Estimates, from a fitted model

# ML-estimated Young modulus [gigapascals]
PrSn (Pm-3m) 81
YCo1.63Cu2.37B 180
Yb2Ga4O9 216
Ta0.33Cu0.132Fe0.088Al0.45 257
Ti0.1V0.9C (Fm-3m) 457
CuCo (Pm-3m) 161
GdSi2 112
TaSiO 315
K3IrC12N8 22.3
Mn3N 227
Ta0.06Ti2.94Nb2C3N2 471
ZrAlCo 165
Tb0.01Dy0.99 61
Hf0.61Zr0.39B2 (P6/mmm) 537
Ni5O4Cl2 111
Sc0.36Yb1.64Si2O7 192
Sc0.6Yb1.4Si2O7 196
Si0.95Sn0.05C 408
Ba2IrNi9 138
Ti0.97Pr2.03 46.9
CrCu 175
KGa2P5O16 (Pc) 76
Fe0.9Cr0.1 203
V2CS 270